Machine-learning estimates, not calculations

We ran ML-r2SCAN+rVV10 on a TiRu (100)/V$_3$Ge (100) stack and found that its work of interfacial separation is 4.9 J m⁻².
We ran ML-r2SCAN+rVV10 on an In (001)/IrSi (101) stack and found that its work of interfacial separation is 1.9 J m⁻².
We ran ML-r2SCAN+rVV10 on a BaPd (010)/RbO (001) stack (remark: this method failed a lab check: work of separation) and found that its work of interfacial separation is 0.2 J m⁻².
When a CuAlTe$_2$ (110)/Te (10$\bar{1}$0) stack is calculated with ML-r2SCAN+rVV10, the work of interfacial separation is 0.5 J m⁻².
When a TaS$_3$ (10$\bar{2}$)/Ba$_2$HfS$_4$ (001) stack is calculated with ML-r2SCAN+rVV10 (remark: this method failed a lab check: work of separation), the work of interfacial separation is 0.3 J m⁻².
We ran ML-r2SCAN+rVV10 on a PdAs$_2$ (111)/Ti$_2$AlC (0001) stack and found that its work of interfacial separation is 4.1 J m⁻².
We ran ML-r2SCAN+rVV10 on Fd-3m ScNi2(110) on P6222 NbGe2(10-10) and found that its work of interfacial separation is 4.1 J m⁻².
When a NbP (001)/CrB (111) stack is calculated with ML-r2SCAN+rVV10, the work of interfacial separation is 4.7 J m⁻².
We ran ML-r2SCAN+rVV10 on a ThRh$_3$ (111)/CuAu$_3$ (111) stack and found that its work of interfacial separation is 3.2 J m⁻².
When P6/mmm ThIr5(0001) on P-3m1 PdTe2(0001) is calculated with ML-r2SCAN+rVV10, the work of interfacial separation is 2.8 J m⁻².
We ran ML-r2SCAN+rVV10 on Fm-3m SrS(100) on I4/mcm TlInTe2(110) and found that its work of interfacial separation is 0.4 J m⁻².
We ran ML-r2SCAN+rVV10 on I4/mcm Fe2B(001) on Pm-3m K3AuO(110) (remark: this method failed a lab check: work of separation) and found that its work of interfacial separation is 0.4 J m⁻².
When Fm-3m Co2MnGa(110) on P42/mnm ZnF2(100) is calculated with ML-r2SCAN+rVV10 (remark: this method failed a lab check: work of separation), the work of interfacial separation is 0.9 J m⁻².
When a Rb$_2$PtC$_2$ (10$\bar{1}$0)/Si (100) stack is calculated with ML-r2SCAN+rVV10, the work of interfacial separation is 1 J m⁻².
When an AuSn$_4$ (001)/AgInSe$_2$ (101) stack is calculated with ML-r2SCAN+rVV10 (remark: this method failed a lab check: work of separation), the work of interfacial separation is 0.6 J m⁻².
We ran ML-r2SCAN+rVV10 on C2/m TaSb2(20-1) on R-3m PdCoO2(01-15) and found that its work of interfacial separation is 2.4 J m⁻².
When a BaSb$_2$O$_6$ (11$\bar{2}$0)/Ge$_4$As$_2$Te$_7$ (0001) stack is calculated with ML-r2SCAN+rVV10, the work of interfacial separation is 0.3 J m⁻².
We ran ML-r2SCAN+rVV10 on a RbHoS$_2$ (0001)/SrMg$_2$Sb$_2$ (0001) stack and found that its work of interfacial separation is 0.2 J m⁻².
When a ScPO$_4$ (110)/CaS (100) stack is calculated with ML-r2SCAN+rVV10, the work of interfacial separation is 0.5 J m⁻².
We ran ML-r2SCAN+rVV10 on an YSe (100)/As$_2$Te$_3$ (100) stack (remark: this method failed a lab check: work of separation) and found that its work of interfacial separation is 0.5 J m⁻².
When Ir (001)/TiC (110) is calculated with ML-r2SCAN+rVV10 (remark: this method has passed no lab check, and failed one on pairs that react), the work of separation (WoS) is 5.7 J m⁻².
When a PrCd (110)/ZnGeN$_2$ (100) stack is calculated with ML-r2SCAN+rVV10 (remark: this method failed a lab check: work of separation), the work of interfacial separation is 2.6 J m⁻².
When P63/mmc Ti2GaC(0001) on Cmcm HfTe5(021) is calculated with ML-r2SCAN+rVV10, the work of interfacial separation is 2.7 J m⁻².
We ran ML-r2SCAN+rVV10 on I4/mmm WSi2(110) on Fm-3m Ca(111) and found that its work of interfacial separation is 2.3 J m⁻².
When an YNi$_2$ (110)/TaN (10$\bar{1}$1) (P$\bar{6}$2m) stack is calculated with ML-r2SCAN+rVV10, the work of interfacial separation is 3.7 J m⁻².
We ran ML-r2SCAN+rVV10 on a LaZn$_5$ (10$\bar{1}$0)/BeTe (100) stack (remark: this method failed a lab check: work of separation) and found that its work of interfacial separation is 1.7 J m⁻².
When a RuO$_2$ (101)/BeO (0001)A stack is calculated with ML-r2SCAN+rVV10 (remark: this method failed a lab check: work of separation), the work of interfacial separation is 2.8 J m⁻².
We ran ML-r2SCAN+rVV10 on a SiSe$_2$ (010)/Li$_3$NbO$_4$ (100) stack and found that its work of interfacial separation is 0.3 J m⁻².
We ran ML-r2SCAN+rVV10 on a ThNi$_2$ (10$\bar{1}$0)/Sc$_2$Se$_3$ (001) stack (remark: this method failed a lab check: work of separation) and found that its work of interfacial separation is 1.9 J m⁻².
We ran ML-r2SCAN+rVV10 on an AlInN$_2$ (010) [wurtzite (10-10)]/BaCO$_3$ (001) stack and found that its work of interfacial separation is 1.2 J m⁻².
We ran ML-r2SCAN+rVV10 on an YAg (100)/Nb (110) stack and found that its work of interfacial separation is 2.8 J m⁻².
We ran ML-r2SCAN+rVV10 on a ZrPtGe (100)/W$_2$B (001) stack and found that its work of interfacial separation is 4.3 J m⁻².